Estimated by a model fitted to DFT

Cu3Au(111) bonded to rock salt-structured sodium fluoride (001) by ML-estimated r2SCAN+rVV10 (remark: this method failed a lab check: a work of adhesion's change between two substrates) → work of separation 0.4 J/m²
rhombohedral Ba3W2O9(11-20) covered by D019 trititanium aluminide (10-10) by ML-estimated r2SCAN+rVV10 (remark: this method failed a lab check: work of separation) → work of separation 1.73 J/m²
CsCl-type TiRe(110) covered by monoclinic Ni5Ge3(100) by ML-estimated r2SCAN+rVV10 → work of separation 4.46 J/m²
CuPd(110) on BaWO4(101) (scheelite structure) by ML-estimated r2SCAN+rVV10 (remark: this method failed a lab check: a work of adhesion's change between two substrates) → work of separation 0.64 J/m²
rhombohedral cesium oxide (10-14) covered by hexagonal strontium(10-11) by ML-estimated r2SCAN+rVV10 (remark: this method failed a lab check: work of separation) → work of separation 0.88 J/m²
cubic zinc selenide (110) covered by body-centered cubic tungsten(111) by ML-estimated r2SCAN+rVV10 (remark: this method failed a lab check: work of separation) → work of separation 2.1 J/m²
tetragonal NbRu(110) covered by tetragonal Nb3B2(100) by ML-estimated r2SCAN+rVV10 → work of separation 5.05 J/m²
skutterudite iridium triarsenide (100) covered by cubic rubidium iodide (100) by ML-estimated r2SCAN+rVV10 → work of separation 0.22 J/m²